Estimated by a model fitted to DFT

Within surrogate HSE06, Ca(Hf)–P(Hf) in monoclinic HfO₂ (space group P2₁/c, No. 14) is found to have a complex binding energy (Ca(Hf)⁰ + P(Hf)⁺¹ + h⁺ -> (Ca(Hf)-P(Hf))⁺², energy released on pairing) of 1.17 eV. N(O)–Sn(La) in rhombohedral LaAlO₃ was studied in ML-predicted HSE06 (remark: shallow levels aren't counted), where its (+1/0) CTL above the VBM equals 1.66 eV. B on Cd's site next to interstitial H in zinc-blende CdTe (space group F-43m) was studied in ML-predicted HSE06 (remark: shallow levels aren't counted), where its (+2/0) CTL above the VBM equals 0.79 eV. Within ML-estimated r2SCAN, the beryllium–vacancy pair moving on the carbon sublattice in C (space group Fd3̄m, No. 227) (diamond-cubic, neutral) is found to have a migration barrier of 5.91 eV. Within ML-predicted HSE06, F(As)–Liᵢ in GaAs is found to have a complex binding energy (neutral pair from neutral constituents, energy released on pairing) of 0.67 eV. Bromine diffusing interstitially in SiO₂ (space group P3₂21, No. 154) (α-quartz, +1 charge state) was studied in ML-HSE06, where its migration barrier equals 0.57 eV. Within ML-HSE06, Au(Si)–Mnᵢ in 4H-SiC (space group P6₃mc, No. 186) is found to have a complex binding energy (Au(Si)⁻² + Mnᵢ⁰ -> (Au(Si)-Mnᵢ)⁻², energy released on pairing) of 2.12 eV. Strontium diffusing interstitially in Si₃N₄ (space group P6₃/m, No. 176) (β-phase, +2 charge state) was studied in estimated r2SCAN, where its migration barrier equals 0.2 eV. Within ML-predicted HSE06, Na(Zn)–P(Zn) in ZnSe is found to have a complex binding energy (Na(Zn)⁻¹ + P(Zn)⁺¹ -> (Na(Zn)-P(Zn))⁰, energy released on pairing) of 0.67 eV. Mo(In)–Te(O) in cubic In₂O₃ was studied in ML-estimated HSE06 (remark: shallow levels aren't counted), where its (+3/+2) CTL above the VBM equals 1.58 eV. Within ML-HSE06, La(Mo)–v(Mo) in 2H-MoS₂ is found to have a complex binding energy (La(Mo)⁺¹ + v(Mo)⁰ -> (La(Mo)-v(Mo))⁺¹, energy released on pairing) of 2.36 eV. Within estimated HSE06, N(Si)–Siᵢ in Si is found to have a complex binding energy (Fermi energy at the conduction band edge, energy released on pairing) of 3.77 eV. Within surrogate HSE06, Be on Hf's site next to Ge on Zr's site in HfZrO4 (space group Pc) (an ordered alloy) (remark: shallow levels aren't counted) is found to have a (+1/0) CTL above the VBM of 0.97 eV. The carbon–vacancy pair moving on the silicon sublattice in NiSi₂ (space group Fm3̄m, No. 225) (fluorite-type) was studied in surrogate r2SCAN, where its migration barrier equals 1.61 eV. F on N's site next to Mg on B's site in h-BN (space group P63/mmc) was studied in surrogate HSE06 (remark: shallow levels aren't counted), where its (+1/0) CTL above the VBM equals 3.79 eV. The arsenic–vacancy pair moving on the oxygen sublattice in ZrSiO₄ (space group I4₁/amd, No. 141) (zircon-type, +1 charge state) was studied in ML-estimated HSE06, where its migration barrier equals 2.98 eV. Within ML-HSE06, W on Cu's site next to a vacancy of Cu in Cu2O (space group Pn-3m) is found to have a complex binding energy (W(Cu)⁺¹ + v(Cu)⁻¹ -> (W(Cu)-v(Cu))⁰, energy released on pairing) of 0.79 eV. Within surrogate HSE06, In migration by the interstitial mechanism in Y3Al5O12 (space group Ia-3d) (garnet, charge +3) is found to have a migration barrier of 1.12 eV. Within surrogate HSE06, As on O's site next to a vacancy of O in beta-Ga2O3 (space group C2/m) (remark: shallow levels aren't counted) is found to have a (+7/+5) CTL above the VBM of 0.45 eV. Within surrogate r2SCAN, platinum diffusing interstitially in Al₂O₃ (space group R3̄c, No. 167) (corundum, +4 charge state) is found to have a migration barrier of 4.65 eV. Si(Al)–W(Al) in AlAs was studied in ML-HSE06, where its complex binding energy (Fermi energy at the valence band edge, energy released on pairing) equals -0.92 eV. Ni(Zn)–v(Zn) in ZnO was studied in ML-estimated HSE06, where its complex binding energy (Ni(Zn)⁰ + v(Zn)⁻² -> (Ni(Zn)-v(Zn))⁻², energy released on pairing) equals 0.17 eV. Cu(Ge)–Sn(Ge) in zinc-blende SiGe (chemically ordered alloy) was studied in surrogate HSE06, where its complex binding energy (Fermi energy at the conduction band edge, energy released on pairing) equals -0.01 eV. Within ML-predicted HSE06, F(O)–Mg(Ti) in rutile (TiO₂) (remark: shallow levels aren't counted) is found to have a (+1/-1) CTL above the VBM of 0.46 eV. Within estimated HSE06, C(Ce)–Te(O) in ceria (CeO₂) (space group Fm3̄m, No. 225) (remark: shallow levels aren't counted) is found to have a (+2/0) CTL below the CBM of 1.9 eV. Within ML-predicted HSE06, Cu on Zr's site next to Ge on Zr's site in monoclinic ZrO2 (space group P21/c) is found to have a complex binding energy (Cu(Zr)⁻³ + Ge(Zr)⁻² -> (Cu(Zr)-Ge(Zr))⁻⁵, energy released on pairing) of -0.51 eV. Within ML-HSE06, vanadium diffusing interstitially in GeO₂ (space group P3₁21, No. 152) (α-quartz, +3 charge state) is found to have a migration barrier of 0.93 eV. Y(Ga)–Liᵢ in GaN was studied in surrogate HSE06, where its complex binding energy (Fermi energy at the conduction band edge, energy released on pairing) equals 0.11 eV. Ge(Ga)–Hf(Ga) in GaSb was studied in ML-HSE06 (remark: shallow levels aren't counted), where its (+2/0) CTL below the CBM equals 0.03 eV. Within ML-HSE06, Bi(Ge)–O(Ge) in Ge is found to have a complex binding energy (neutral pair from neutral constituents, energy released on pairing) of 1.49 eV. Ta(Al)–Niᵢ in AlN was studied in estimated HSE06 (remark: shallow levels aren't counted), where its (0/-1) CTL above the VBM equals 5.19 eV. Within ML-estimated r2SCAN, the chlorine–vacancy pair moving on the fluorine sublattice in CaF₂ (space group Fm3̄m, No. 225) (fluorite-type, -1 charge state) is found to have a migration barrier of 3.12 eV.